# Approximate values from a learned model for possibly hypothetical materials (not first-principles results)

Formula & Space group & System & Method & Median speed of heat-carrying phonons [km s⁻¹] \\
\hline
Sr3GaSbO7 & I4mm, #107 & at T = 300 K & ML-r2SCAN+U & 3.15 \\
YU3Cd2Ni3O17 & C2/c, #15 & at T = 300 K & ML-r2SCAN+U & 2.38 \\
RbBaZrF7 & Pnma, #62 & at T = 300 K & ML-r2SCAN & 1.88 \\
In2SnTeO8 & Cmmm, #65 & at T = 300 K & ML-r2SCAN+U & 3.42 \\